Surrogate-model predictions

ML-predicted r²SCAN+rVV10 gives YPt$_2$(111) grown on Ta$_2$N(11-2-1) an ideal work of separation of 3.9 J m-2.